Machine-learning estimates, not calculations

{"compound": "Cu2O", "space_group": "Pn-3m", "system": "Cd on Cu's site next to Y on Cu's site", "method": "ML-HSE06", "remark": "shallow levels aren't counted", "(+2/+3) CTL above the VBM [eV]": 0.57}
{"compound": "4H-silicon carbide", "system": "palladium atom occupying a carbon lattice site complexed with a germanium atom occupying a silicon lattice site", "method": "estimated HSE06", "remark": "shallow levels aren't counted", "(+1/+2) CTL above the VBM [eV]": 0.5}
{"compound": "A-type lanthanum oxide", "system": "potassium atom occupying a lanthanum lattice site complexed with a gallium atom occupying a lanthanum lattice site", "method": "ML-HSE06", "remark": "shallow levels aren't counted", "(-2/0) CTL above the VBM [eV]": 1.32}
{"compound": "magnesium oxide", "space_group": "Fm-3m", "system": "vacancy on the magnesium sublattice complexed with a niobium atom occupying a magnesium lattice site", "method": "ML-estimated HSE06", "remark": "shallow levels aren't counted", "(0/+1) CTL above the VBM [eV]": 3.41}
{"compound": "monoclinic hafnium oxide", "space_group": "P21/c", "system": "magnesium atom occupying a hafnium lattice site complexed with an arsenic atom occupying an oxygen lattice site", "method": "ML-estimated HSE06", "remark": "shallow levels aren't counted", "(+1/+3) CTL above the VBM [eV]": 2.35}
{"compound": "ordered Hf0.5Zr0.5O2", "space_group": "Pc", "system": "rhenium atom occupying a zirconium lattice site complexed with a nitrogen atom occupying an oxygen lattice site, ordered alloy", "method": "ML-estimated HSE06", "remark": "shallow levels aren't counted", "(-2/-1) CTL above the VBM [eV]": 4.77}
{"compound": "cassiterite (tin dioxide)", "system": "copper interstitial defect complexed with a silicon atom occupying an oxygen lattice site", "method": "ML-estimated HSE06", "remark": "shallow levels aren't counted", "(+3/+5) CTL above the VBM [eV]": 1.06}
{"compound": "rutile GeO2", "space_group": "P42/mnm", "system": "Cu on Ge's site next to N on O's site", "method": "ML-estimated HSE06", "remark": "shallow levels aren't counted", "(+2/+4) CTL above the VBM [eV]": 0.49}